These calculated values have been blurred a little, so none is exact

Calculations on a complex of B replacing a Si atom and Ga replacing a Si atom in alpha-quartz SiO2 (P3221) with approximate HSE06 yield a binding energy associated with B_Si(0) + Ga_Si(-1) → B_Si–Ga_Si(-1) of 0.54 eV.